{"formula": "ordered Cd₀.₅Zn₀.₅Te", "sg": "P-4m2", "case": "substitutional Li impurity at the Zn site (Li_Zn), under the most favorable growth conditions for the defect", "xc": "ML-r2SCAN+rVV10 with HSE06 band edges", "remark": "further charges may be stable", "formation energy with Fermi level in mid gap [eV]": -0.1}
{"formula": "TaFeBi2O7", "sg": "C2/m", "case": "Mo on Ta's site, in the growth that favours it most", "xc": "ML-r2SCAN with HSE06 band edges", "remark": "further charges may be stable", "formation energy with Fermi level in mid gap [eV]": 0.0}
{"formula": "Na₃NpS₄", "sg": "P2/c", "case": "Na vacancy defect (Vac_Na), under the most favorable growth conditions for the defect", "xc": "ML-r2SCAN+rVV10 with HSE06 band edges", "remark": "further charges may be stable", "formation energy with Fermi level in mid gap [eV]": 0.9}
{"formula": "Cu2BeSnTe2Se2", "sg": "C2", "case": "Li on Be's site, in the growth that favours it most", "xc": "ML-r2SCAN+rVV10 with HSE06 band edges", "remark": "further charges may be stable", "formation energy with Fermi level in mid gap [eV]": 0.2}
{"formula": "MgPtO₃", "sg": "Cmcm", "case": "substitutional Br impurity at the O site (Br_O), under the most favorable growth conditions for the defect", "xc": "ML-r2SCAN with HSE06 band edges", "remark": "further charges may be stable", "formation energy with Fermi level in mid gap [eV]": 3.9}
{"formula": "hafnium silicate", "sg": "Cmcm", "case": "H in an interstitial position (Hᵢ)", "xc": "an ML model of the study of a defect (r2SCAN, against HSE06's band edges, with one trapped carrier's self-interaction removed)", "remark": "further charges may be stable", "defect's formation energy in mid-gap, under the growth that favours it [eV]": 0.8}
{"formula": "BaZnAsF", "sg": "P4/nmm", "case": "Zn antisite on the Ba site (Zn_Ba), under the most favorable growth conditions for the defect", "xc": "ML-r2SCAN with HSE06 band edges", "remark": "further charges may be stable", "formation energy with Fermi level in mid gap [eV]": 2.4}
{"formula": "AgAl₁₁O₁₇", "sg": "Cmcm", "case": "interstitial Al (Alᵢ), under the most favorable growth conditions for the defect", "xc": "ML-r2SCAN with HSE06 band edges", "remark": "further charges may be stable", "formation energy with Fermi level in mid gap [eV]": 5.9}
{"formula": "Ca₄Sb₃", "sg": "Pbam", "case": "substitutional Cr impurity at the Sb site (Cr_Sb), under the most favorable growth conditions for the defect", "xc": "ML-r2SCAN+rVV10 with HSE06 band edges", "remark": "further charges may be stable", "formation energy with Fermi level in mid gap [eV]": 1.7}
{"formula": "KSbTe₃", "sg": "Pnma", "case": "Sb antisite on the K site (Sb_K), under the most favorable growth conditions for the defect", "xc": "ML-r2SCAN+rVV10 with HSE06 band edges", "remark": "further charges may be stable", "formation energy with Fermi level in mid gap [eV]": 0.5}
{"formula": "AgZn₂AlTe₄", "sg": "I-42m", "case": "substitutional Li impurity at the Zn site (Li_Zn), under the most favorable growth conditions for the defect", "xc": "ML-r2SCAN+rVV10 with HSE06 band edges", "remark": "further charges may be stable", "formation energy with Fermi level in mid gap [eV]": -0.2}
{"formula": "Na2Ti6O13", "sg": "C2/m", "case": "O vacancy, in the growth that favours it most", "xc": "ML-r2SCAN with HSE06 band edges", "remark": "further charges may be stable", "formation energy with Fermi level in mid gap [eV]": -1.1}
{"formula": "LiBeP", "sg": "P4/nmm", "case": "substitutional Mg impurity at the Li site (Mg_Li), under the most favorable growth conditions for the defect", "xc": "ML-r2SCAN with HSE06 band edges", "remark": "further charges may be stable", "formation energy with Fermi level in mid gap [eV]": 0.6}
{"formula": "CuInSeS", "sg": "Cc", "case": "S vacancy defect (Vac_S), under the most favorable growth conditions for the defect", "xc": "ML-r2SCAN+rVV10 with HSE06 band edges", "remark": "further charges may be stable", "formation energy with Fermi level in mid gap [eV]": 1.2}
{"formula": "V2ZnCuAg2O8", "sg": "C2/c", "case": "Sr on Ag's site, in the growth that favours it most", "xc": "ML-r2SCAN with HSE06 band edges", "remark": "further charges may be stable", "formation energy with Fermi level in mid gap [eV]": 0.9}
{"formula": "CaCeHfPN₅", "sg": "Fmmm", "case": "Ce antisite on the N site (Ce_N), under the most favorable growth conditions for the defect", "xc": "ML-r2SCAN with HSE06 band edges", "remark": "further charges may be stable", "formation energy with Fermi level in mid gap [eV]": 4.7}